These calculated values have been blurred a little, so none is exact

formula  system  theory  remark  result
α-Al2O3  vacancy of O next to interstitial H  approximate HSE06  the atom fills the vacancy  fixed-charge binding energy for v_O(0) + H_i(+1) → v_O–H_i(+1) 3.11 eV
germanium  1NN complex of the C-on-Ge substitution with a single Bi atom replacing Ge  approximate HSE06  -  charge-neutral pair binding energy 0.5 eV
bixbyite In2O3  H_i interstitial beside a Ti_In substitution  approximate HSE06  -  binding energy evaluated at the host's own trapped hole's level -0.28 eV
crystalline InGaZnO4, with Ga and Zn ordered in rows  nearest-neighbor pair of a H_i interstitial and a N atom occupying an O site  approximate HSE06  N_O–H_i(+5) may not be converged; N_O(+4) may not be converged  binding energy (positive if they attract) (N_O(+4) + H_i(+1) → N_O–H_i(+5)) -1.68 eV